Output of a DFT surrogate for materials that may not exist.

| Compound | Symmetry | Case | Functional | Remark | Result |
|---|---|---|---|---|---|
| tetragonal molybdenum dioxide (101)/orthorhombic thallium fluoroberyllate (001) stack | - | - | ML-r2SCAN+rVV10 with HSE06 band edges | this method failed a lab check | ΦBn 1.45 eV |
| amorphous Se0.58As0.3Ag0.12 | - | - | ML-r2SCAN+rVV10 | a learned potential made the glass | tensile modulus 21.3 GPa |
| orthorhombic Cs6ScZn | Amm2 | (010) facet | ML-r2SCAN+rVV10 | - | surface formation energy 0.12 J m-2 |
| Zr0.83Co0.17 glass | - | - | ML-r2SCAN | a learned potential made the glass; the modulus is about 15% above a fully relaxed glass's | tensile modulus 67 GPa |
| hexagonal ZnCu13Sn2GeAu2 | P-6 | - | ML-r2SCAN | - | bulk modulus K 136 GPa |
| cubic barium fluoride (111) deposited on monoclinic yttrium disilicate (110) | - | - | ML-r2SCAN+rVV10 | this method failed a lab check | work per unit area to separate the interface into two free surfaces 0.97 J m-2 |
| trigonal Li3LaBi2 | P-3m1 | - | ML-HSE06 | - | ΔHf -0.89 eV per atom |
| HfSn4C7O8 | C2/m | - | ML-HSE06 | - | estimated VBM–CBM gap 2.69 eV |
| single-layer α-In2Se3 (tetrahedral indium down) contacted by nickel disilicide (110) | - | - | ML-r2SCAN+rVV10 with HSE06 band edges | this method failed a lab check | ΦBn 0.57 eV |
| In0.9375Al0.0625As0.5P0.5/Al0.3125In0.6875As heterostructure, strained to InP (001) | - | - | ML-HSE06 + SOC | this method failed a lab check | CBO (second layer relative to the first layer) 0.12 eV |
| Tl(0001) on Hf-ended SrHfO3(101) (orthorhombic perovskite structure) | - | - | ML-r2SCAN+rVV10 | this method failed a lab check | reversible work per unit area to separate the interface into two free surfaces 0.66 J m-2 |
| amorphous Zr0.49Hf0.2Y0.17Sr0.14Ox | - | - | ML-r2SCAN+rVV10 | a learned potential made the glass | ρ 6.04 g cm⁻³ |
| orthorhombic La2NiO5 | Cccm | (011) facet | an ML model of the study of adsorption in HSE06 (starting from r2SCAN+rVV10's structures) | - | adsorption energy E_ads of H at the HSE06 level -2.52 eV |
| monoclinic CrFe2Pt8 | C2/m | (10-1) facet | ML-r2SCAN | - | surface formation energy 2.02 J m-2 |
| monolayer HfS2 on NiSi2(111) | - | - | ML-r2SCAN+rVV10 with HSE06 band edges | this method failed a lab check | ΦBn 0.35 eV |
| monoclinic VIn4Bi3S | C2/m | (001) facet | ML-r2SCAN | - | Ead of H using r²SCAN 0.23 eV |